ML-r2SCAN predicts that Mn<sub>2</sub>SrC<sub>6</sub>F<sub>5</sub> in P6<sub>3</sub>/mmc, hexagonal has a bulk modulus of 113 GPa. ML-r2SCAN predicts that amorphous Ti56Si44 oxynitride with 20% N (remark: a learned potential made the glass) has an estimated gap with tail states of 2.11 eV. an ML model of the study of adsorption in HSE06 (starting from r²SCAN's structures) predicts that the (0 1 1) surface plane of AlSi<sub>2</sub>C<sub>2</sub>N in P-1, triclinic has an adsorption energy of H by HSE06 of -0.98 eV. ML-r2SCAN predicts that the interface between Rh<sub>3</sub>Ir and amorphous HfO<sub>2</sub>, interfacial oxygen 4.5 nm⁻² (remark: a learned potential made the glass) has a unrelaxed work of separation of 2.03 J/m². ML-HSE06 predicts that H<sub>i</sub> in majindeite (Mg<sub>2</sub>Mo<sub>3</sub>O<sub>8</sub>) (remark: further charges may be stable) has a transition level above valence band (+1/0) of 1.71 eV. ML-r²SCAN+rVV10 gives TaTlCo<sub>2</sub>O<sub>6</sub> in P2<sub>1</sub>/m, monoclinic a shear modulus of 51 GPa. ML-r2SCAN gives Cr7GaCuRh5 in C2/c (remark: without LO-TO splitting) a highest zone-center phonon frequency of 276 cm-1. ML-r2SCAN gives the ErGa<sub>3</sub>/ZnS(110) contact an interface energy of -0.39 J/m². ML-HSE06 gives the (1 1 1) surface plane of cuprous sulfate (Cu<sub>2</sub>SO<sub>4</sub>) in Fddd, orthorhombic (from the bulk band edges) an ionization energy of 5.91 eV. ML-r²SCAN+rVV10 gives the Sb(01-12)/1L MoS<sub>2</sub> contact a unrelaxed work of separation of 0.36 J/m². ML-r2SCAN gives ScPd<sub>6</sub>Sb<sub>2</sub> in C2/m, monoclinic a plasma frequency of 4.08 eV. ML-r²SCAN+rVV10 predicts that VS<sub>2</sub>O<sub>6</sub>F<sub>2</sub> in R-3m, rhombohedral has a mean electron effective mass of 6.2 m_e. ML-r²SCAN+rVV10 gives C5H7FO4 in P21/c a mean electron effective mass of 6.0 m_e. ML-HSE06 predicts that AgTlSe<sub>2</sub> in R3m, rhombohedral has an estimated band gap of 0.00 eV. ML-r²SCAN+rVV10 gives a FePd(001) (P4/mmm)/Ag<sub>2</sub>F(01-11) (P-3m1) junction (remark: this method failed a lab check) a work of separation of 2.61 J/m². ML-HSE06 gives As<sub>29</sub>Se<sub>51</sub>S<sub>20</sub> glass (remark: a learned potential made the glass) an estimated gap without tail states of 2.29 eV.